1. V4SiPC2 [P-6m2, hexagonal]: ML-r2SCAN largest sphere-integrated spin magnetic moment 0.34 Bohr magnetons